Machine-learning estimates for real and hypothetical materials

With ML-r2SCAN, we obtain for the interface between CuHf and a-Al2O3 (remark: a learned potential made the glass; this method failed a lab check) an effective work function of 3.73 eV.

With ML-r2SCAN, we obtain for ThAl2BaO6 (space group I4/mmm, #139) (remark: without LO-TO splitting) a highest-frequency Γ mode without LO–TO splitting of 747 cm-1.

With ML-r2SCAN, we obtain for Sm on ZnO(0001) an energy per unit interface area of -7.10 J m-2.

With ML-r2SCAN, we obtain for AlNa5O4 (space group Pbca, #61) (remark: without LO-TO splitting) a highest-frequency Γ mode without LO–TO splitting of 763 cm-1.

Calculations on melt-quenched amorphous MgInS (atomic ratio Mg:In:S = 38:14:48) with ML-r2SCAN with HSE06's shift (remark: a learned potential made the glass; this method failed a lab check) yield a predicted optical band gap (Tauc) of 2.47 eV.

Calculations on Sr2GeBi9Sb (space group P4/nbm, #125) with ML-r2SCAN+rVV10 yield a formation energy of -0.25 eV/atom.

With ML-r2SCAN+rVV10, we obtain for the (001) surface of La2PbSb3S2 (space group C2/m) a vacuum work function of 3.98 eV.

Calculations on Mg2HgSeS2 (space group Cmc21) (at 300 K) with ML-r2SCAN yield a lattice thermal conductivity κ_pure of isotopically pure material of 1.84 W/m·K.